Surrogate-model predictions

Task: estimate the ML-r²SCAN+rVV10 result for the Ca₃WO₆(010)/KNbO₃(010) interface.
Answer: separation work 2.3 J/m^2

Q: What does ML-r²SCAN+rVV10 give for the CaAg(111)/NbSi₂(10-11) interface?
A: The separation work is 2.01 J/m^2.

Task: estimate the ML-r²SCAN+rVV10 result for the K₂SiF₆(111)/LaBO₃(011) interface.
Answer: separation work 0.68 J/m^2

Task: estimate the ML-r²SCAN+rVV10 result for the AuSn₄(110)/ScPO₄(110) interface (remark: this method failed a lab check: work of separation).
Answer: separation work 0.33 J/m^2

Q: What does ML-r²SCAN+rVV10 give for the CoSi(100)/IrAs₃(100) interface (remark: this method failed a lab check: work of separation)?
A: The separation work is 1.94 J/m^2.

Q: What does ML-r²SCAN+rVV10 give for Os(0001) in contact with fluorite-structured SrF₂(111) (remark: this method failed a lab check: a work of adhesion's change between two substrates)?
A: The ideal work of separation (W_sep) is 0.56 J/m^2.

Q: What does ML-r²SCAN+rVV10 give for the Ag(110)/CaAg(010) interface?
A: The separation work is 1.94 J/m^2.

Q: What does ML-r²SCAN+rVV10 give for the Nb₂B₃(111)/BaPd(010) interface?
A: The separation work is 1.76 J/m^2.

Q: What does ML-r²SCAN+rVV10 give for Im-3m Cr(100) on Pbcn FeAl3Si2(100)?
A: The separation work is 3.26 J/m^2.

Q: What does ML-r²SCAN+rVV10 give for the Os(10-11)/CuS(0001) interface?
A: The separation work is 2.93 J/m^2.

Task: estimate the ML-r²SCAN+rVV10 result for the Ti₃InN(100)/CuInO₂(11-20) interface (remark: this method failed a lab check: work of separation).
Answer: separation work 2.96 J/m^2

Q: What does ML-r²SCAN+rVV10 give for the SrTiO₃(100)/Si₃Ge(110) [diamond structure (100)] interface?
A: The separation work is 1.8 J/m^2.

Q: What does ML-r²SCAN+rVV10 give for the perovskite CaSnO₃(010)/KNiF₃(100) interface?
A: The separation work is 2.15 J/m^2.

Task: estimate the ML-r²SCAN+rVV10 result for the WN(10-10)/V₃Sn(111) interface.
Answer: separation work 3.35 J/m^2

Task: estimate the ML-r²SCAN+rVV10 result for the CrN(100)/SrN₆(001) interface.
Answer: separation work 0.82 J/m^2

Q: What does ML-r²SCAN+rVV10 give for the Fe₃Al₂Si₄(021)/Fe(110) interface?
A: The separation work is 4.28 J/m^2.

Task: estimate the ML-r²SCAN+rVV10 result for the TiTe₂(0001)/Fe₂O₃(0001) interface (remark: this method failed a lab check: work of separation).
Answer: separation work 0.49 J/m^2

Task: estimate the ML-r²SCAN+rVV10 result for the Cu(100)/LaSn₃(110) interface.
Answer: separation work 1.99 J/m^2

Task: estimate the ML-r²SCAN+rVV10 result for the ZrSi₂(010)/TlBr(100) interface (remark: this method failed a lab check: work of separation).
Answer: separation work 0.92 J/m^2

Task: estimate the ML-r²SCAN+rVV10 result for the bcc W(111)/MgAu(100) interface.
Answer: separation work 3.29 J/m^2

Q: What does ML-r²SCAN+rVV10 give for the LuPd(110)/MnF₂(110) interface (remark: this method failed a lab check: work of separation)?
A: The separation work is 1.78 J/m^2.

Task: estimate the ML-r²SCAN+rVV10 result for the Na₂S(111)/Mg₃Sb₂(0001) interface.
Answer: separation work 0.92 J/m^2

Task: estimate the ML-r²SCAN+rVV10 result for the Mg(10-11)/La₂O₂S(01-11) interface (remark: this method failed a lab check: work of separation).
Answer: separation work 0.73 J/m^2

Q: What does ML-r²SCAN+rVV10 give for Pm-3m FeRh(110) on Fm-3m Rb2Se(110) (remark: this method failed a lab check: work of separation)?
A: The separation work is 0.88 J/m^2.

Q: What does ML-r²SCAN+rVV10 give for the Sn(110)/YCuS₂(001) interface (remark: this method failed a lab check: work of separation)?
A: The separation work is 0.54 J/m^2.

Q: What does ML-r²SCAN+rVV10 give for the SmRh(110)/RbDyO₂(0001) interface (remark: this method failed a lab check: work of separation)?
A: The separation work is 0.28 J/m^2.

Q: What does ML-r²SCAN+rVV10 give for the TlInSe₂(211)/SrF₂(110) interface?
A: The separation work is 0.41 J/m^2.

Task: estimate the ML-r²SCAN+rVV10 result for Pnma SrRuO3(010) on Fm-3m ScS(100).
Answer: separation work 3.12 J/m^2

Task: estimate the ML-r²SCAN+rVV10 result for the SrSi₆N₈(100)/SrTe(100) interface.
Answer: separation work 1.29 J/m^2

Task: estimate the ML-r²SCAN+rVV10 result for P4/mmm TiAl(101) on Fm-3m CdO(100) (remark: this method failed a lab check: work of separation).
Answer: separation work 3.08 J/m^2

Task: estimate the ML-r²SCAN+rVV10 result for I4/mcm Zr2Ni(110) on P-6m2 ZrTe(10-10).
Answer: separation work 2.13 J/m^2

Q: What does ML-r²SCAN+rVV10 give for the SrAg₅(0001)/Tm(0001) interface?
A: The separation work is 2.56 J/m^2.